# ML estimates

Calculations on CaO6RhSb in P-31c, no. 163 with ML-DFT-r2SCAN yield a reflectivity (550 nm) of 13.8 %. Calculations on AgSc2Te in Cmcm, no. 63 with ML-DFT-r2SCAN yield a reflectivity (550 nm) of 32.1 %. With ML-DFT-r2SCAN, we obtain for C3Ta2 in Pnma, no. 62 a reflectivity (550 nm) of 47.2 %. Calculations on Ba6RuSr2 in Fm-3m, no. 225 with ML-DFT-r2SCAN yield a reflectivity (550 nm) of 52.9 %. With ML-DFT-r2SCAN, we obtain for Ag3Ga7Zn in C2/m, no. 12 a reflectivity (550 nm) of 78.2 %. With ML-DFT-r2SCAN, we obtain for Au6Mg5Zr in Immm, no. 71 a reflectivity (550 nm) of 74.7 %. Calculations on ScAuGa3 in I4mm with ML-DFT-r2SCAN yield a reflectivity (550 nm) of 61.2 %. With ML-DFT-r2SCAN, we obtain for CuMg3Pt in Pmmn, no. 59 a reflectivity (550 nm) of 71.9 %. With ML-r²SCAN+rVV10, we obtain for BaCaOSr2 in P4/mmm, no. 123 a reflectivity (550 nm) of 40.3 %. With ML-DFT-r2SCAN, we obtain for InSn3Sr2 in Fmmm, no. 69 a reflectivity (550 nm) of 49.8 %. With ML-DFT-r2SCAN, we obtain for ZnIr2MgSi in P4/mmm a reflectivity (550 nm) of 48.1 %. Calculations on La6Mg23S in Pm, no. 6 with ML-DFT-r2SCAN yield a reflectivity (550 nm) of 68.7 %. Calculations on Mg2PtSr in Cmcm, no. 63 with ML-DFT-r2SCAN yield a reflectivity (550 nm) of 59.3 %. Calculations on CeCuPt4Se3Y2 in I-4, no. 82 with ML-DFT-r2SCAN yield a reflectivity (550 nm) of 41.3 %. With ML-DFT-r2SCAN, we obtain for Al3La2NbZn4 in P-4m2, no. 115 a reflectivity (550 nm) of 56.9 %. Calculations on CoGa5Y3 in P-62m, no. 189 with ML-DFT-r2SCAN yield a reflectivity (550 nm) of 52.1 %. With ML-r²SCAN+rVV10, we obtain for PtRhSe4 in C2/m, no. 12 a reflectivity (550 nm) of 51.6 %. With ML-DFT-r2SCAN, we obtain for LaAg2SnGe in I4mm a reflectivity (550 nm) of 48.7 %. With ML-DFT-r2SCAN, we obtain for BaPd2Si2 in C2/m, no. 12 a reflectivity (550 nm) of 46.3 %. With ML-DFT-r2SCAN, we obtain for InY3 in Pm-3m, no. 221 a reflectivity (550 nm) of 55.1 %. Calculations on CoRhY in Imma, no. 74 with ML-DFT-r2SCAN yield a reflectivity (550 nm) of 58.2 %. With ML-DFT-r2SCAN, we obtain for Bi7Y in Fm-3m, no. 225 a reflectivity (550 nm) of 74.6 %. Calculations on HfNbRh2 in Fm-3m, no. 225 with ML-DFT-r2SCAN yield a reflectivity (550 nm) of 44.9 %. With ML-DFT-r2SCAN, we obtain for Ga4In in I4/mmm, no. 139 a reflectivity (550 nm) of 79.7 %.